crystal & theory & remark & electron barrier from the first layer into the second [eV] \\
\hline
InGaP (In fraction 0.375)/InGaAs (In fraction 0.125) interface, pseudomorphic on GaAs(001) & ML-HSE06 with spin–orbit coupling & this method failed a lab check & -0.38 \\
AlGaN (Al fraction 0.9375)/InGaN (In fraction 0.125) interface, pseudomorphic on AlN(0001) & ML-HSE06 with spin–orbit coupling & this method failed a lab check & -1.58 \\
GaSb/GaAsSb (Sb fraction 0.875) interface, pseudomorphic on InAs(110) & ML-HSE06 with spin–orbit coupling & this method failed a lab check & -0.22 \\
In0.75Ga0.25As0.4375P0.5625/InAsP (P fraction 0.1875) interface, pseudomorphic on InP(110) & ML-HSE06 with spin–orbit coupling & this method failed a lab check & -0.15 \\
GaN/CdZnO (Cd fraction 0.1875) interface, pseudomorphic on Mg0.25Zn0.75O(0001) & ML-HSE06 with spin–orbit coupling & this method failed a lab check & -0.74 \\
InGaP (In fraction 0.5625)/AlGaAs (Al fraction 0.625) interface, pseudomorphic on GaSb(001) & ML-HSE06 with spin–orbit coupling & this method failed a lab check & 0.29 \\
InGaP (In fraction 0.625)/Al0.4375Ga0.5625As0.8125P0.1875 interface, pseudomorphic on GaAs(001) & ML-HSE06 with spin–orbit coupling & this method failed a lab check & 0.28 \\
In0.5625Al0.25Ga0.1875As/Zn0.9375Mg0.0625Se0.4375Te0.5625 interface, pseudomorphic on GaSb(001) & ML-HSE06 with spin–orbit coupling & this method failed a lab check & 0.78 \\